Estimates from a network trained on simulations (not calculations).

crystal & symmetry & method & interband ε2 (0.5 eV) \\
\hline
orthorhombic SrNiAl$_2$ & Pnma, No. 62 & ML-r²SCAN & 56 \\
orthorhombic SrCaAgPt & Amm2, No. 38 & ML-r²SCAN & 18 \\
orthorhombic CaAgAuZn$_2$ & Imm2, No. 44 & ML-r²SCAN & 82 \\
tetragonal Sc$_2$Pt$_2$Ga$_3$Ge & I-4m2, No. 119 & ML-r²SCAN & 32 \\
monoclinic Ru$_8$Ga$_2$Ti & C2/m, No. 12 & ML-r²SCAN & 102 \\
IrRh4Al5 & P4/mmm & ML-r²SCAN & 27 \\
trigonal K$_3$Ba$_4$CaSb$_8$Au$_8$ & P312, No. 149 & ML-r²SCAN & 11 \\
Mo5CuB2 & I4/mcm & ML-r²SCAN & 105 \\
Na12Tl3InGa3Sn & P21/m & ML-r²SCAN & 47 \\
monoclinic Sc$_5$CrBiPtAu$_9$ & P2/m, No. 10 & ML-r²SCAN & 75 \\
NiGeTe4 & Cm & ML-r2SCAN+rVV10 & 59 \\
tetragonal Pd$_{12}$CuGa$_3$ & P4/mmm, No. 123 & ML-r²SCAN & 106 \\
tetragonal Ca$_2$Pd$_4$NiGe$_3$ & P-4m2, No. 115 & ML-r²SCAN & 87 \\
orthorhombic La$_2$Mg$_2$Si$_3$ & Cmcm, No. 63 & ML-r²SCAN & 41 \\
tetragonal BaLaAu$_2$ & P4/mmm, No. 123 & ML-r²SCAN & 43 \\
tetragonal HfPd$_4$Pt$_4$ & I4/mmm, No. 139 & ML-r²SCAN & 81 \\
tetragonal Sr$_2$In$_3$CoGeN$_2$ & P4mm, No. 99 & ML-r²SCAN & 21 \\
monoclinic TiNi$_4$Pt & C2/m, No. 12 & ML-r²SCAN & 92 \\
trigonal Sr$_4$CuSi$_3$O$_{12}$ & P-3m1, No. 164 & ML-r²SCAN & 9 \\
cubic BaSr$_5$Ge$_3$PdAu$_6$ & F-43m, No. 216 & ML-r²SCAN & 36 \\
tetragonal Mg$_{14}$GePd$_2$Ru$_7$Pt$_{14}$ & P4/nmm, No. 129 & ML-r²SCAN & 95 \\
In5V & I4/mcm & ML-r²SCAN & 89 \\
monoclinic FeCo$_7$As$_8$ & Pm, No. 6 & ML-r²SCAN & 24 \\
orthorhombic ZrInSn & Pnma, No. 62 & ML-r²SCAN & 46 \\